Calculated results with some random noise added

At the approximate DFT-HSE06 level, the (V_Al + Si_Al) complex in theta-Al2O3 (remark: the host may rearrange around Si_Al–v_Al(-1)) shows an E(-/2-) - E_VBM of 1.32 eV.